crystal; method; remark; electron barrier [eV]
NiSi2(111)/ML antimonene; ML-r2SCAN+rVV10 with HSE06 band edges; this method failed a lab check; 0.89
IrO2(110)/ML SnSe; ML-r2SCAN+rVV10 with HSE06 band edges; this method failed a lab check; 0.90
monolayer Sb2Te3 on Os(0001); ML-r2SCAN+rVV10 with HSE06 band edges; this method failed a lab check; -0.22
VS2/ML PtTe2; ML-r2SCAN+rVV10 with HSE06 band edges; this method failed a lab check; 0.91
Cd(0001)/ML SnSe; ML-r2SCAN+rVV10 with HSE06 band edges; this method failed a lab check; 0.56
CoSi2(110)/ML PtSe2; ML-r2SCAN+rVV10 with HSE06 band edges; this method failed a lab check; 0.95
Os(0001)/ML PdS2; ML-r2SCAN+rVV10 with HSE06 band edges; this method failed a lab check; 0.80
monolayer SnS2 on In(101); ML-r2SCAN+rVV10 with HSE06 band edges; this method failed a lab check; 0.16
Y(10-10)/ML MoS2; ML-r2SCAN+rVV10 with HSE06 band edges; this method failed a lab check; 0.64
Cu(110)/ML PtS2; ML-r2SCAN+rVV10 with HSE06 band edges; this method failed a lab check; 0.99
NiSi2(110)/ML MoTe2; ML-r2SCAN+rVV10 with HSE06 band edges; this method failed a lab check; 0.81
Ir(111)/ML SnSe; ML-r2SCAN+rVV10 with HSE06 band edges; this method failed a lab check; 0.77